Formula, Symmetry, Method, Electron effective mass along c [m₀]
LaTi3O6, Cm, ML-r2SCAN, 3.6
barium cobalt orthosilicate (BaCoSiO₄), Pnma, ML-r2SCAN+U, 10.5
cesium indium oxide (CsInO₂), R3̄m, ML-r2SCAN, 0.34
strontium scandium selenide (SrSc₂Se₄), Pnma, ML-r2SCAN+rVV10, 0.94
Ba2Li2SeSF2, P4mm, ML-r2SCAN, 1.05
Be₄K₆O₁₉Si₆, R3̄, ML-r2SCAN, 0.53
Ac₂HInSe₅, Cmc2₁, ML-r2SCAN, 0.29
Cl₁₅H₃Pt₃Rb₄Tl₂, C2/c, ML-r2SCAN+rVV10, 1.28
Li8ZrO6, P63cm, ML-r2SCAN, 2.84
Mg7FeGe7P17, I-42d, ML-r2SCAN, 1.87
HI₂La, P6₃/mmc, ML-r2SCAN+rVV10, 2.46
Mo6CCl14, Cmce, ML-r2SCAN, 12.9
potassium lithium thallium fluoride (K₂LiTlF₆), R3, ML-r2SCAN+rVV10, 1.01
N₂OSr₄, Cmcm, ML-r2SCAN, 0.31
yttrium nickel titanium oxide (Y₂NiTiO₆), R3̄, ML-r2SCAN+U, 5.7
LaN₃Te, R3c, ML-r2SCAN, 0.90
indium aluminum nitride (InAl₂N₃), Cmc2₁, ML-r2SCAN, 0.272
RaRuOF4, Pbcm, ML-r2SCAN, 3.4
Mg2Si2S6, R-3, ML-r2SCAN+rVV10, 1.67
lithium cadmium indium selenide (LiCdInSe₃), Cm, ML-r2SCAN+rVV10, 0.185
lead bismuth nickel oxide (PbBi₂NiO₆), R3, ML-r2SCAN, 1.91
Al₂Cl₁₆In₂PuTi, C2/c, ML-r2SCAN+rVV10, 17.2
NaScNb3PtRh3O16, C2, ML-r2SCAN, 1.78
PtRu11O48, C2, ML-r2SCAN, 10.2